Estimates, from a fitted model

Columns: ML-estimated zero-frequency dielectric constant; ML-estimated thermal conductivity k [W/(cm K)]; ML-estimated melting temperature T_m [kelvin]; ML-estimated bandgap [electron volts]; ML-estimated ΔH_f [eV/at.]
O8Pt3Ru is 14, 0.25, 1549, 0.92, -0.71
CeVPO6 [Pnma] is 13, 0.028, 1712, 2.37, -3.06
Sr(OH)Cl is 7.4, 0.028, 996, 6.42, -2.38
AgI0.1Cl0.9 is 11, 0.0041, 697, 2.88, -0.61
TmMn2O5 is 19, 0.023, 1907, 1.38, -2.68
Y3Mg2TaZn2O11 is 15, 0.022, 1943, 4.57, -3.20
TbSnTaO6 is 20, 0.038, 2170, 4.05, -3.01
NdSi2Bi2ClO8 is 22, 0.014, 1471, 3.66, -2.54
BiGaTeSe2 is 27, 0.0072, 957, 0.86, -0.45
PbBrI [Pnma] is 31, 0.0045, 637, 2.95, -0.76
CsMg3As3H2O12 is 7.0, 0.022, 1190, 5.30, -2.06
Zn1.7Co0.3Te3O8 is 14, 0.014, 1039, 3.27, -1.33
PbTi0.2Sn0.8O3 is 130, 0.018, 1383, 3.46, -1.79
Na3Sc2Al3Ag2O10 is 11, 0.035, 1636, 3.81, -2.74
LaZnB5S10 is 10, 0.020, 1141, 3.11, -0.87
RbSr2ScO4 is 15, 0.029, 2154, 5.13, -3.08
PbZr0.14Ti0.86O3 is 120, 0.018, 1383, 3.73, -2.55
Sr0.05Ca0.95Ti4Cu3O12 is 120, 0.032, 1830, 1.61, -2.60
Si0.98Zn0.02O2 is 4.5, 0.056, 1518, 8.35, -3.13
Ba0.82Ca0.18HfO3 is 38, 0.039, 2767, 5.42, -3.72
Y0.3VBi0.7O4 is 31, 0.016, 1341, 2.60, -2.30
Tl2SiO5 is 15, 0.034, 1394, 2.63, -1.66
O8Rb3V2Yb is 11, 0.020, 1618, 3.26, -2.78
melilite-type Ba2CdGe2O7 is 9, 0.021, 1657, 4.43, -2.41